Estimates, from a fitted model

compound | ML-estimated band gap energy [eV]
Cs0.3Rb1.7PtI6 | 1.28
BaMg0.92Co0.08BiF | 0.63
RbNbS2O7 | 3.77
Cd0.1215Co0.6885Se2 | 0.75
Pbca Sr4GaN3Se | 1.68
Yb0.9Mn1.1O3 | 1.36
Ag3SBr0.37I0.63 | 1.00
Cd0.13Al0.87Te0.04As0.96 | 2.13
Rb2CuSe2F4O2 | 2.85
AlTi4Mg2As5O24 | 3.23
Mo3Ta4ZrEu2O20 | 1.50
K0.92Cs0.08I | 5.89
AgBSe2 (Fm-3m, #225) | 2.63
FeTl2YSe4 (I-42m, #121) | 0.76
CdSrGeSe4 | 2.45
Sr3Ge0.9Si0.1O | 0.77
Ag5Br2PS4 (Amm2, #38) | 2.56
Cu3AuBa2S5 | 1.03
CdLa2Se4 | 1.92
KTl2SbCl6 | 2.89
ZnHClO (Pnma, #62) | 5.25
Sn0.32Ge0.68Te | 0.52
La2Cs6C3Cl15 | 4.96
SnCs4S4 | 3.06